Machine-learning estimates, not calculations

[ML-predicted r²SCAN+rVV10] hexagonal MoS2(0001) covered by Xe(111): separation work = 0.15 J m-2
[ML-predicted r²SCAN+rVV10] Fd-3m Bi2Ru2O7(111) on R-3m Pt3Te4(0001): separation work = 0.6 J m-2
[ML-predicted r²SCAN+rVV10] NaScO2(10-14) covered by TiRu(110) (remark: this method failed a lab check: work of separation): separation work = 1.41 J m-2
[ML-predicted r²SCAN+rVV10] Cmcm NbB(010) on Cmcm YSi(010): separation work = 2.65 J m-2
[ML-predicted r²SCAN+rVV10] tetragonal HfO2(100) covered by Os(10-11) (remark: this method failed a lab check: work of separation): separation work = 2.32 J m-2
[ML-predicted r²SCAN+rVV10] PbSb2O6(10-12) covered by ScGe2(010) (remark: this method failed a lab check: work of separation): separation work = 2.89 J m-2
[ML-predicted r²SCAN+rVV10] I4/mcm Mo5Si3(110) on C2/m TaSb2(10-1): separation work = 2.1 J m-2
[ML-predicted r²SCAN+rVV10] Pm-3m TiRu(100) on Fd-3m YPt2(110): separation work = 4.23 J m-2